Neural-network predictions for real and hypothetical materials (not first-principles results)

ML-r²SCAN predicts that a neutral O-site vacancy (V_O) in Ba2Ti3O8 (Pna2_1) (μ_O at the O-rich limit) has a defect formation enthalpy ΔHf of 5.3 eV. ML-r²SCAN predicts that a neutral C-site vacancy (V_C) in Er2TiCoC4 (Amm2) (μ_C at the C-rich limit) has a defect formation enthalpy ΔHf of 1.2 eV. ML-r²SCAN gives a neutral Ca-site vacancy (V_Ca) in Sr3Ca5Nb12Ga2Au6 (R-3m) (μ_Ca at the Ca-rich limit) a defect formation enthalpy ΔHf of 2.1 eV. ML-r²SCAN predicts that a neutral Si vacancy in Y16PtSi11 (P-4) (Si-rich) has a defect formation enthalpy ΔHf of 2.5 eV.